Estimates, from a fitted model

# ML-estimated enthalpy of formation ΔH_f [eV/atom]
B₆Fe₃Ga₅S₂Te₁₉: -0.22
CsCdI3: -1.18
N₂ORu₂: -0.18
La₃Ni₂: -0.29
La₀.₅₂Ce₀.₄₈Sn₃: -0.62
Al₂CoMn₃O₁₃Sn₃: -2.27
In₃MnNi₇Pr: -0.31
Ge₃Y: -0.53